ML estimates:

[ML-DFT-r2SCAN] amorphous 60.6TiO2·14.3P2O5·25.1HfO2 (remark: a learned potential made the glass): ε(0) = 16.2
[ML-DFT-r2SCAN] SrZn2GaGe (100) surface (I4mm, No. 107): surface energy per unit area = 0.93 J/m²
[ML-r²SCAN+rVV10] C10H11FCdPO3 (P2_1, No. 4): conduction-band effective mass = 4.6 m0
[ML-DFT-r2SCAN] Ra2Na2ZnH12Ir (100) surface (P-1, No. 2): surface energy per unit area = 0.30 J/m²
[ML-r²SCAN+rVV10] Ag3VSe4 (P-43m, No. 215), T/K = 300: κ_lat without phonon-isotope scattering = 1.26 W/(m·K)
[ML-r²SCAN+rVV10] amorphous Ge21As5Te24Se50 (remark: a learned potential made the glass): formation energy per atom = -0.09 eV/atom
[ML-r²SCAN+rVV10 with HSE06 band edges] trigonal BaMg2Bi2(0001) with a B2 VTc(110) overlayer (remark: this method failed a lab check): electron Schottky barrier = 0.18 eV
[ML-r²SCAN+rVV10] Rb2Sm3Te2Se2S (R3m): rigidity modulus = 24.4 GPa
[ML-DFT-r2SCAN] Ba6Au3Sn (P2_1/m, No. 11): plasma energy ħω_p = 1.35 eV
[ML-r²SCAN+rVV10] amorphous 85.7ZnO·7.4In2O3·6.9Ga2O3 (remark: a learned potential made the glass): Young's modulus = 94 GPa
[ML-r²SCAN and HSE06] ZnMnSe2 (P3m1, No. 156): static dielectric constant = 8.6
[ML-RPBE] HfZrZnC (150) surface (Cmcm, No. 63): RPBE adsorption energy of H = -0.79 eV
[ML-r²SCAN+rVV10 with HSE06 band edges] P-6m2 TaN(10-10) on P42/mnm Bi2MgO6(110) (remark: this method failed a lab check): electron Schottky barrier = -0.89 eV
[ML-DFT-r2SCAN] BaLaIn2 (100) surface (P4/mmm, No. 123): vacuum work function = 3.25 eV
[ML-DFT-r2SCAN] film of Ni2In3 on boron arsenide (001): specific interfacial energy = 0.88 J/m²
[ML-r²SCAN+rVV10] ZnHg2Rh2Pb (Fmm2, No. 42): E_f = -0.09 eV/atom
[ML-DFT-HSE06] Ac4Be3O9 (R3): E_f = -3.16 eV/atom
[ML-r²SCAN+rVV10 with HSE06 band edges] P21/c La2Si2O7(011) on Fd-3m Ti(110): barrier height for holes going from the film to the substrate = -3.70 eV
[ML-DFT-r2SCAN] Sc2Co5GaB2 (201) surface (P4/mbm, No. 127): vacuum work function = 4.08 eV
[ML-DFT-r2SCAN] FeSi (iron monosilicide) (P2_13, No. 198), interchange of one Fe atom and one Si atom, charge: 0: E_f (close antisite pair) = 2.65 eV
[ML-r²SCAN+U] Hg2La2MgMnO8 (P4/mmm, No. 123): predicted Eg = 0.46 eV
[an ML model of the study of a defect (r²SCAN, against HSE06's band edges)] LiSbO3 (R3c), C on Sb's site (remark: further charges may be stable): ΔHf of the defect at EF = E_VBM + Eg/2 in its most favorable growth limit = 3.64 eV
[ML-r²SCAN+rVV10] MgNiSnH4PbO8 (P1, No. 1): E_f = -1.48 eV/atom
[ML-DFT-r2SCAN] Rh2Pt3Al (041) surface (Cmmm, No. 65): vacuum work function = 4.95 eV
[ML-r²SCAN+rVV10 with HSE06 band edges] wurtzite-structured beryllium oxide (10−10)–copper(001) interface: electron Schottky barrier = 5.17 eV
[ML-r²SCAN+rVV10 with HSE06 band edges] HfSiS contact to single-layer WSSe (S side down) (remark: this method failed a lab check): electron Schottky barrier = 0.79 eV
[ML-DFT-r2SCAN] a-SiO2/a-HfO2 (oxide layer: 75% W + 25% In) (remark: a learned potential made the glass; this method failed a lab check; the HfO2 is largely crystalline): shift in threshold voltage = -0.209 V
[ML-DFT-r2SCAN] SrMg2ZnSn4O12 (C2/m) (remark: without LO-TO splitting): highest-frequency Γ mode without LO–TO splitting = 674 1/cm
[ML-DFT-r2SCAN] CuBO3 (Pnma): rigidity modulus = 51 GPa
[ML-DFT-r2SCAN] Ca7V3N9 (P2_1, No. 4), temperature: 300: isotopically pure average lattice thermal conductivity at room temperature (r2SCAN, BTE) = 2.25 W/(m·K)
[ML-r²SCAN and r²SCAN+rVV10] KNdGeS4 (P2_1, No. 4): static dielectric constant = 9.7
[ML-DFT-r2SCAN] NbCrGa2O7 (011) surface (P1, No. 1): ionisation energy = 6.31 eV